Estimates, from a fitted model

# ML-estimated Debye temperature θ_D [K]; ML-estimated formation enthalpy [eV atom⁻¹]
Al1 C1 Y3 420, -0.57
LiOs2As2 290, -0.22
N4 O9 Si6 Sr3 550, -2.7
As6 Dy3 Pt20 230, -0.62
Nb0.1515Sc0.0267Al0.9492Ni0.8726 500, -0.58
La1 Pt1 Tl1 170, -0.9
Sr₀.₆₄Y₀.₃₆Ni₂ 270, -0.24
Cl0.75In0.25SBr 140, -0.49
Ru₀.₅₆Rh₀.₄₄ 500, -0.01
Al2 F2 O1 Sb2 Sr2 270, -2.3
C1 Cd1 Fe3 400, 0.10
Tb₀.₃Sm₀.₇O 360, -3.2
Fe17 La2 N3 (R3̄m, No. 166) 370, -0.18
NbTaTiFe0.7V0.3 310, -0.10
Zr₀.₅₄Cr₂.₄₆ 440, 0.00
B1 Li2 Ni3 390, -0.22
K1 Mn2 P2 290, -0.62
As1 Bi1 P1 Yb1 180, -0.68
Eu1 I13 91, -0.39
Ag1 Fe2 310, 0.22
Re3Si6.6Ga0.4 560, -0.30
Ru4 Sb12 Y1 270, -0.33
N6 O5 180, 0.20
YSi2Pt2C 310, -0.74